formula  space group  system  functional  remark  result
InAlO3  No. 161  Ti atom occupying an Al lattice site  ML-DFT-HSE06  further charges may be stable  (1+/0) donor level above the valence band 3.70 eV
ZnMoO4  P3121  -  ML-r2SCAN, quasi-harmonic to first order  -  r²SCAN orientation-averaged coefficient of linear thermal expansion at room temperature 15.7 10⁻⁶/K
Sn9S10(112) surface  No. 123  -  ML-r2SCAN+rVV10  -  E_surf 0.28 J m-2
CaTi2SnO6  No. 146  -  ML-DFT-HSE06  -  ε∞ 5.21
ordered Rb0.8Li0.2TiF4  No. 65  -  ML-r2SCAN+U  -  enthalpy of formation -3.56 eV atom⁻¹
Ba7Si7Te3SeS2  No. 62  at 300 kelvin  ML-DFT-r2SCAN  -  lattice thermal conductivity κ_pure of isotopically pure material 0.74 W/m-K
AgNbO3/LaGaO3 interface, (001) orientation, at the in-plane lattice constant of LaGa0.25Sc0.75O3  -  -  an ML model of a dielectric-dependent hybrid + spin-orbit coupling  this method failed a lab check  conduction band offset (second layer relative to the first layer) 2.47 eV
amorphous 68.3SnO2–14.4In2O3–12HfO2–5.4Ga2O3 (mol%)  -  -  ML-DFT-r2SCAN  a learned potential made the glass  ε(0) 15.2
MnFe3Te4  Cm  Ni on Fe's site  ML-DD-RSH-CAM  further charges may be stable  (0/1-) acceptor level above the valence band 1.24 eV
ordered Ba0.5Sr0.5La2Se2F4  No. 2  temperature: 300  ML-DFT-r2SCAN  -  κL (avg., isotopically pure, 300 K, r2SCAN-BTE) 1.91 W/m-K
YCr2C2(010) surface  No. 70  -  ML-DFT-r2SCAN  -  work function Φ 3.55 eV
Rh2TeO6  No. 64  -  ML-DFT-r2SCAN  -  me* 0.98 m₀